Sc<sub>3</sub>Cu<sub>3</sub>Sb<sub>4</sub> (space group P2<sub>1</sub>/c, monoclinic) by ML-r²SCAN+rVV10 => unsigned degree of spin polarisation at E<sub>F</sub> 2.6 %
La<sub>4</sub>PTe<sub>3</sub> (space group I4/mmm, tetragonal) by ML-r2SCAN meta-GGA => absorptive part of the interband relative permittivity at 5 eV 8.9